{"formula": "Ag(100)/single-layer GeS junction", "xc": "ML-r²SCAN+rVV10", "work of separation without relaxation [J m-2]": 0.82}
{"formula": "Td-MoTe2/single-layer MoSi2N4 junction", "xc": "ML-r²SCAN+rVV10", "work of separation without relaxation [J m-2]": 0.27}
{"formula": "TaSe2/single-layer α-In2Se3 (tetrahedral In down) junction", "xc": "ML-r²SCAN+rVV10", "work of separation without relaxation [J m-2]": 0.24}
{"formula": "VN(100)/single-layer MoSe2 junction", "xc": "ML-r²SCAN+rVV10", "work of separation without relaxation [J m-2]": 0.61}
{"formula": "monolayer MoSe2 on VS2", "xc": "ML-r²SCAN+rVV10", "work of separation without relaxation [J m-2]": 0.35}
{"formula": "Ni(100)/single-layer Bi2Te3 junction", "xc": "ML-r²SCAN+rVV10", "work of separation without relaxation [J m-2]": 2.80}
{"formula": "TiTe2/single-layer Sb2Te3 junction", "xc": "ML-r²SCAN+rVV10", "work of separation without relaxation [J m-2]": 0.26}
{"formula": "monolayer HfSe2 on Ru(10-11)", "xc": "ML-r²SCAN+rVV10", "work of separation without relaxation [J m-2]": 1.45}
{"formula": "Rh(100)/single-layer WS2 junction", "xc": "ML-r²SCAN+rVV10", "work of separation without relaxation [J m-2]": 1.66}
{"formula": "monolayer SnO on Pt(110)", "xc": "ML-r²SCAN+rVV10", "work of separation without relaxation [J m-2]": 2.98}
{"formula": "VN(100)/single-layer PtSe2 junction", "xc": "ML-r²SCAN+rVV10", "work of separation without relaxation [J m-2]": 0.81}
{"formula": "Au(100)/single-layer Bi2Se3 junction", "xc": "ML-r²SCAN+rVV10", "work of separation without relaxation [J m-2]": 0.76}
{"formula": "monolayer SnS2 on Mo(100)", "xc": "ML-r²SCAN+rVV10", "work of separation without relaxation [J m-2]": 7.91}
{"formula": "monolayer GaS on Al(111)", "xc": "ML-r²SCAN+rVV10", "work of separation without relaxation [J m-2]": 0.30}
{"formula": "TiN(110)/single-layer SnSe2 junction", "xc": "ML-r²SCAN+rVV10", "work of separation without relaxation [J m-2]": 3.55}
{"formula": "ZrC(100)/single-layer GaS junction", "xc": "ML-r²SCAN+rVV10", "work of separation without relaxation [J m-2]": 0.50}